Properties predicted by machine learning for real and hypothetical materials (not first-principles results).

largely disordered HfSi on amorphous ZrO2 with 7 O/nm² between them was studied in ML-r²SCAN (remark: a learned potential made the glass; this method failed a lab check), where its effective work function (EWF) equals 3.68 eV.

largely disordered TcZr/a-HfO2 was studied in ML-r²SCAN (remark: a learned potential made the glass; this method failed a lab check), where its effective work function (EWF) equals 3.68 eV.

AgZr/a-SiO2 was studied in ML-r²SCAN (remark: a learned potential made the glass; this method failed a lab check), where its effective work function (EWF) equals 3.83 eV.

Within ML-r²SCAN, crystalline VW/a-HfO2 (remark: a learned potential made the glass; this method failed a lab check) is found to have an effective work function (EWF) of 3.94 eV.

Within ML-r²SCAN, Lu3Ca/a-HfO2 (remark: a learned potential made the glass; this method failed a lab check) is found to have an effective work function (EWF) of 3.25 eV.

Within ML-r²SCAN, largely disordered Pb3Ru on amorphous Al2O3 with 4.5 O/nm² between them (remark: a learned potential made the glass; this method failed a lab check) is found to have an effective work function (EWF) of 4.63 eV.

NbSb/a-HfO2 was studied in ML-r²SCAN (remark: a learned potential made the glass; this method failed a lab check), where its effective work function (EWF) equals 4.43 eV.

Within ML-r²SCAN, crystalline Ti3MoN4/a-HfSiO4 (remark: a learned potential made the glass; this method failed a lab check) is found to have an effective work function (EWF) of 4.00 eV.

Within ML-r²SCAN, Be3Ba on amorphous HfO2 (remark: a learned potential made the glass; this method failed a lab check) is found to have an effective work function (EWF) of 3.27 eV.

TiTl/a-ZrO2 was studied in ML-r²SCAN (remark: a learned potential made the glass; this method failed a lab check), where its effective work function (EWF) equals 3.80 eV.

Within ML-r²SCAN, V3Pd/a-HfO2, with 7 interfacial O atoms per nm² (remark: a learned potential made the glass; this method failed a lab check) is found to have an effective work function (EWF) of 4.30 eV.

W3Os on amorphous SiO2 was studied in ML-r²SCAN (remark: a learned potential made the glass; this method failed a lab check), where its effective work function (EWF) equals 4.26 eV.

Within ML-r²SCAN, Y on amorphous HfSiO4 with 2 O/nm² between them (remark: a learned potential made the glass; this method failed a lab check) is found to have an effective work function (EWF) of 3.70 eV.

Within ML-r²SCAN, Cu3Ta on amorphous HfO2 (remark: a learned potential made the glass; this method failed a lab check) is found to have an effective work function (EWF) of 3.92 eV.

largely disordered NiTa/a-ZrO2, with 4.5 interfacial O atoms per nm² was studied in ML-r²SCAN (remark: a learned potential made the glass; this method failed a lab check), where its effective work function (EWF) equals 4.01 eV.

Within ML-r²SCAN, largely disordered Ti3Pt/a-HfO2, with 2 interfacial O atoms per nm² (remark: a learned potential made the glass; this method failed a lab check) is found to have an effective work function (EWF) of 3.71 eV.

Within ML-r²SCAN, crystalline Zr3TaN4/a-ZrO2 (remark: a learned potential made the glass; this method failed a lab check) is found to have an effective work function (EWF) of 3.73 eV.

largely disordered LaZr/a-HfO2, with 4.5 interfacial O atoms per nm² was studied in ML-r²SCAN (remark: a learned potential made the glass; this method failed a lab check), where its effective work function (EWF) equals 3.31 eV.

Ti3Au on amorphous Al2O3 was studied in ML-r²SCAN (remark: a learned potential made the glass; this method failed a lab check), where its effective work function (EWF) equals 3.84 eV.

Bi3Y on amorphous ZrO2 was studied in ML-r²SCAN (remark: a learned potential made the glass; this method failed a lab check), where its effective work function (EWF) equals 3.78 eV.

Ni3Sr/a-SiO2 was studied in ML-r²SCAN (remark: a learned potential made the glass; this method failed a lab check), where its effective work function (EWF) equals 3.06 eV.

crystalline CrTiN2/a-SiO2 was studied in ML-r²SCAN (remark: a learned potential made the glass; this method failed a lab check), where its effective work function (EWF) equals 3.74 eV.

crystalline Hf3PdC4/a-HfO2, with 2 interfacial O atoms per nm² was studied in ML-r²SCAN (remark: a learned potential made the glass; this method failed a lab check), where its effective work function (EWF) equals 4.01 eV.

crystalline Ti3Mg/a-HfO2 was studied in ML-r²SCAN (remark: a learned potential made the glass; this method failed a lab check), where its effective work function (EWF) equals 3.56 eV.